At the ML-r²SCAN level, monoclinic Sr2Zn2Ag in C2/c shows a B of 34 GPa. According to ML-r²SCAN, orthorhombic NaCu2NbSe4 in Ama2 has a r²SCAN bandgap excluding SOC of 1.7 eV. At the ML-r²SCAN level, monoclinic AuGaPu2O8 in C2/c (evaluated at temperature T = 300 K) shows a median group speed of heat-conducting phonon modes of 2.3 km s⁻¹. According to ML-r²SCAN+U, Ca2MnPO6 in P1 has a relative change in magnetic moment per unit volumetric strain, (dM/M)/(dV/V) of 0.2.